Surrogate-model predictions

Within ML-predicted HSE06, vacancy-mediated As_O (V_O partner) in charge state +1 in SnO [P4/nmm] (tetragonal) is found to have a migration barrier of 1.7 eV.

Ge atom at an interstitial site with charge +4 in Y3Al5O12 (garnet) was studied in estimated r2SCAN, where its rate-limiting migration barrier equals 1.28 eV.